Machine-learning estimates, not calculations

| Formula | Symmetry | Case | Functional | Remark | Result |
|---|---|---|---|---|---|
| diamond | - | complex of Zn replacing a C atom and a C interstitial | ML-predicted HSE06 | - | binding energy (positive if they attract) (between neutral defects) 4.73 eV |
| SiC | P63mc | Bi on C moving with a neighbouring V_C in charge state -1, 4H | ML-predicted r2SCAN | - | migration barrier 4.89 eV |
| HfSiO4 | I41/amd | single K atom replacing Si adjacent to substitutional P on the Si site | ML-predicted HSE06 | shallow levels aren't counted | energy of the 0/-1 transition above the valence band top 2.43 eV |
| baddeleyite (ZrO2) | - | Al_Zr-Sb_Zr complex | surrogate HSE06 | - | binding energy (positive if they attract) (Al_Zr(-1) + Sb_Zr(-1) → Al_Zr–Sb_Zr(-2)) 0.14 eV |